Estimates, from a fitted model

# ML-estimated linear thermal expansion coefficient [10⁻⁶ K⁻¹]; ML-estimated Debye temperature [kelvin]; ML-estimated thermal conductivity k [W/(m K)]
NH4H2VO4 | 22.3, 379, 1.63
AgXeF3 | 28.1, 169, 1.23
Bi0.74Sr0.26FeO2.92 | 8.8, 364, 2.58
Ba2.4Ca0.6FeIr2O8.5 | 10.5, 325, 1.87
Ge2NiO5 | 8.2, 560, 7.5
HNa3O2 | 25.9, 389, 4.85
V3Ni | 8.7, 484, 12.1
Hf2CO | 7.6, 431, 35.2